Learned estimates of DFT results for materials that may not exist (not first-principles results):

With ML-r2SCAN+rVV10, we obtain for orthorhombic TiRb2SeS2 [Cmcm, orthorhombic] a hole mass of 0.8 m_e.
With ML-r2SCAN+rVV10, we obtain for monoclinic BeCs4I6 [Cm, monoclinic] a hole mass of 4 m_e.
Calculations on lithium sodalite (Al3Li4Si3O12Cl) with ML-r²SCAN yield a hole mass of 22 m_e.
With ML-r2SCAN+U, we obtain for cubic PuLaCs2O6 [Fm-3m, cubic] a hole mass of 2.9 m_e.
Calculations on monoclinic Zn2Se3O8 [C2/c, monoclinic] with ML-r²SCAN yield a hole mass of 6 m_e.
With ML-r²SCAN, we obtain for Ga4NP3 [P-43m] a hole mass of 0.5 m_e.
Calculations on orthorhombic GaK3P2 [Ibam, orthorhombic] with ML-r2SCAN+rVV10 yield a hole mass of 2.1 m_e.
Calculations on orthorhombic WRh2O6 [Pbam, orthorhombic] with ML-HSE06+SOC yield a hole mass of 2.0 m_e.